Machine-learning estimates for materials that may not exist (not simulated directly)

Task: estimate the ML-r2SCAN+U result for Ca2SrWO6 in P21/c.
Answer: electron band mass 1.35 m_e